Machine-learning estimates for materials that may not exist (not simulated directly)

Calculations on a neutral vacant Se site (VSe) in TlLiZrSe3 in No. 11 (Se-rich) with ML-r²SCAN+rVV10 yield a formation energy of 3.15 eV.